Machine-learning estimates, not calculations

We ran ML-predicted r2SCAN on N_int^+1 in GaP (zinc-blende) and found that its rate-limiting migration barrier is 1.4 eV.
We ran surrogate r2SCAN on N in interstitial configuration in charge state -3 in 4H-SiC and found that its activation energy for migration is 2.55 eV.
When diffusing Cd interstitials in the 0 charge state in orthorhombic Si2N2O is calculated with ML-predicted r2SCAN, the hopping barrier for long-range diffusion is 0.55 eV.
We ran ML-estimated r2SCAN on the Si interstitial, q = -2 in GaAs (F-43m) (zinc-blende) and found that its long-range migration barrier is 0.95 eV.
We ran estimated HSE06 on diffusing Mo interstitials in charge state +1 in BAs (F-43m) (zinc-blende) and found that its kinetic barrier to long-range diffusion is 1.87 eV.
We ran surrogate HSE06 on mobile interstitial Mo with charge +2 in ZnTe (F-43m) (zinc-blende) and found that its diffusion barrier is 1.11 eV.
We ran ML-predicted HSE06 on migration of interstitial tin in YOF (R-3m) (rhombohedral, charge +2) and found that its hopping barrier for long-range diffusion is 1.96 eV.
When nickel hopping via vacancies in C (Fd-3m) (diamond-cubic, on C's site, paired with a vacancy of C, charge 0) is calculated with ML-predicted r2SCAN, the migration barrier is 7.44 eV.